# Approximate values from a learned model for known or invented materials (not simulated directly)

ML-r2SCAN predicts that monoclinic Ag₇O₃F in Cm, No. 8 has a plasma frequency of 0.8 eV.
ML-r²SCAN+rVV10 with HSE06 band edges predicts that BiCuS₂(001) (Pnma) with a Mo(100) (Im3̄m) overlayer (remark: this method failed a lab check) has an electron barrier of 0.2 eV.
ML-r²SCAN+U+rVV10 gives a (110)-oriented surface of orthorhombic Ba₄CaCu₂O₆(CO₃) in Pmm2, No. 25 an ionization energy of 3.6 eV.
ML-HSE06 gives tetragonal Ca₃BeOP₂ in P4/mmm, No. 123 an estimated band gap of 1.7 eV.